These calculated values have been blurred a little, so none is exact.

The pair binding energy (N_O⁰ + N_O⁺ → (N_O-N_O)⁺, > 0 is attractive) that approximate HSE06 assigns to substitutional N on the O site next to substitutional N on the O site in zirconium silicate (ZrSiO₄) (I4₁/amd) is about 2.43 eV.
With approximate r2SCAN (Ansatz, unrelaxed, k points: 4), the E_seg (bulk → site) for B for Si in the film (site 2, with 4 Ti and 4 Si as neighbours) at a contact of amorphous Ti0.50Si0.50 on Si, sample 3 is about -0.87 eV.
Evaluating the p-type Schottky barrier height for rhombohedral PtTe(0001)/orthorhombic SrCaGe(100) (remark: this method failed a lab check: a barrier's change between two metals on one substrate) with approximate r2SCAN+rVV10 with HSE06 band edges gives -0.2 eV.
At the approximate HSE06 level, the segregation energy from bulk Al₀.₂₅Ga₀.₇₅As for Fe substituting for Al or Ga at the Al₀.₂₅Ga₀.₇₅As/GaAs(001) interface (areal density 1.56 × 10¹⁴ cm⁻²) is about 0.01 eV.
With approximate r2SCAN, the minimum computed energy of the pair at 3.84 Å relative to the pair at its shortest separation (total charge -1) for substitutional C on the O site next to substitutional Nb on the Hf site in m-hafnium oxide is 1.36 eV.
Evaluating the pair binding energy (neutral defects, > 0 is attractive) for a C-on-Si antisite next to a native C interstitial in 4H-silicon carbide with approximate HSE06 gives 4.02 eV.
Approximate r2SCAN puts the work of adhesion W_ad for rigid separation for largely disordered Mo₃Ca in contact with amorphous ZrO₂, interfacial oxygen 7 nm⁻² (remark: a learned potential made the glass) at 3.5 J/m².
Within the approximate r2SCAN+rVV10 with HSE06 band edges approximation, the n-type Schottky barrier height for C2/m TaSb2(10-1) on Pnma SrIn2O4(100) (remark: this method failed a lab check: a barrier's change between two metals on one substrate) takes the value about 1.19 eV.
Density functional theory with approximate r2SCAN+rVV10 with HSE06 band edges puts the valence band offset of PbI₂ with respect to SnSb₂Te₄ for a vertical SnSb₂Te₄/PbI₂ heterostructure of monolayers (remark: this method failed a lab check: barrier for holes) at about -1.9 eV.
The approximate r2SCAN number for the charge-state transition level (+/2+) referenced to the VBM of substitutional C on the Ga site next to substitutional Mn on the Ga site in wurtzite gallium nitride (P6₃mc) is about 0.6 eV.
